These notes report only estimates from a machine-learned model of what the named methods would give, not calculations or measurements. Some random noise has been added.

For a system consisting of Au on Zn's site next to Mn on Zn's site in zinc-blende ZnS (F-43m), the ML-estimated DFT-HSE06 binding energy Eb (positive if bound) for neutral pair from neutral constituents is about 3.45 eV.
For the Scᵢ-Tiᵢ associate in ordered Hf₀.₅Zr₀.₅O₂ (#7, ordered alloy), the E_bind (neutral pair from neutral constituents, > 0 is attractive) expected from ML-estimated DFT-HSE06 is -0.2 eV.
The binding energy Eb (energy cost of separating the pair) for neutral defects that ML-estimated DFT-HSE06 assigns to an Ag_i-Sb_Si pair in β-Si3N4 (P6_3/m) is 0.8 eV.
The ML-estimated DFT-HSE06 data give the binding energy for neutral defects (positive means attraction) for a complex of N in an interstitial position and Al in an interstitial position (Nᵢ–Alᵢ) in Cu₂O (Pn3̄m) as about 4.1 eV.
When a Br–Ag defect pair (Br_{Se}–Ag_{i}) in 2H-tungsten(IV) selenide (P63/mmc) is treated with ML-estimated DFT-HSE06, the E_bind (energy released on pairing) for neutral defects is about 0.25 eV.
